Estimates from a network trained on simulations for known or invented materials (not first-principles results):

Formula  Space group  Method  Remark  κ$_{L}$,min [W/m-K]
CsH$_{3}$S$_{2}$O$_{8}$  P2$_{1}$/c  ML-DFT (r2SCAN)  -  0.594
La$_{5}$LiO$_{8}$  R3m  ML-DFT (r2SCAN)  -  0.86
ZnScLaSi$_{2}$  I$\bar{4}$m2  ML-DFT (r2SCAN)  probably metallic, and in good metals electrons carry most of the heat  0.91
MgK$_{6}$F$_{8}$  R$\bar{3}$  ML-DFT (r2SCAN)  -  0.84
Ni2Pd2In  Immm  ML-DFT (r2SCAN)  probably metallic, and in good metals electrons carry most of the heat  0.84
Cu$_{2}$Pd$_{2}$Ti$_{3}$As$_{4}$  Pm  ML-DFT (r2SCAN)  probably metallic, and in good metals electrons carry most of the heat  0.90
Ta2CuSi4Ag3Rh15  R-3m  ML-DFT (r2SCAN)  probably metallic, and in good metals electrons carry most of the heat  1.01
C$_{2}$H$_{3}$N$_{3}$O$_{5}$SCo$_{2}$  Pnma  ML-r2SCAN+rVV10  -  1.28
Bi$_{16}$MgY$_{20}$Ca$_{3}$  P$\bar{4}$  ML-r2SCAN+rVV10  probably metallic, and in good metals electrons carry most of the heat  0.460
AgY$_{3}$SiSe$_{7}$  P6$_{3}$  ML-DFT (r2SCAN)  -  0.581
ErNaO$_{2}$  R$\bar{3}$m  ML-DFT (r2SCAN)  -  1.12
AuRh$_{3}$Ir$_{2}$Al$_{12}$  I4/mmm  ML-DFT (r2SCAN)  probably metallic, and in good metals electrons carry most of the heat  1.01
Ga$_{3}$PdCa$_{4}$  Pmm2  ML-DFT (r2SCAN)  probably metallic, and in good metals electrons carry most of the heat  0.568
InNbTa$_{2}$  P4$_{2}$/mmc  ML-DFT (r2SCAN)  probably metallic, and in good metals electrons carry most of the heat  0.621
SnBaSb  P3m1  ML-r2SCAN+rVV10  probably metallic, and in good metals electrons carry most of the heat  0.311
Co$_{12}$Ta$_{3}$Sc$_{2}$Zr$_{2}$Hf  P3m1  ML-DFT (r2SCAN)  probably metallic, and in good metals electrons carry most of the heat  0.96
FeScB$_{4}$  Cmmm  ML-DFT (r2SCAN)  probably metallic, and in good metals electrons carry most of the heat  3.07
La$_{2}$BaO$_{4}$  P3m1  ML-r2SCAN+rVV10  -  0.754
Mg7Se2  P-3m1  ML-DFT (r2SCAN)  probably metallic, and in good metals electrons carry most of the heat  0.691
Ga$_{2}$Ir$_{3}$W  P4/mmm  ML-DFT (r2SCAN)  probably metallic, and in good metals electrons carry most of the heat  0.97
F$_{16}$H$_{14}$S$_{10}$  Fmm2  ML-r2SCAN+rVV10  -  0.668
Ba$_{4}$Sb$_{2}$O  I4/mmm  ML-DFT (r2SCAN)  -  0.388
Pt$_{6}$Ni$_{2}$Nb  C2/m  ML-DFT (r2SCAN)  probably metallic, and in good metals electrons carry most of the heat  0.85
La$_{3}$Dy  P$\bar{6}$m2  ML-DFT (r2SCAN)  probably metallic, and in good metals electrons carry most of the heat  0.287